Values estimated by a neural network for materials that may not exist:

Hf-Si-O-N glass (cation ratio Hf:Si = 82:18, N/(N+O) = 0.79) by ML-r2SCAN+rVV10 (remark: a learned potential made the glass) → Young's modulus 175 GPa
SiBC glass (atomic ratio Si:B:C = 32:30:38, density 1.766 g/cm³) by ML-r2SCAN+rVV10 (remark: a learned potential made the glass) → Young's modulus 110 GPa
SiBCN glass (atomic ratio Si:B:C:N = 10:25:53:12, density 3.048 g/cm³) by ML-r2SCAN+rVV10 (remark: a learned potential made the glass) → Young's modulus 455 GPa
Ta–C–H glass (19 at.% Ta, 78 at.% C and 3 at.% H, density 1.979 g/cm³) by ML-r2SCAN+rVV10 (remark: a learned potential made the glass) → Young's modulus 181 GPa
amorphous Al66Rb18Si12Ta4 oxide by ML-r2SCAN+rVV10 (remark: a learned potential made the glass) → Young's modulus 84 GPa
Si–Se–S glass (16 at.% Si, 55 at.% Se and 29 at.% S) by ML-r2SCAN+rVV10 (remark: a learned potential made the glass) → Young's modulus 10.8 GPa
amorphous As13Te52S35 by ML-r2SCAN+rVV10 (remark: a learned potential made the glass) → Young's modulus 17.4 GPa
Ge–As–Te–Se glass (18 at.% Ge, 53 at.% As, 24 at.% Te and 5 at.% Se) by ML-r2SCAN+rVV10 (remark: a learned potential made the glass) → Young's modulus 26.6 GPa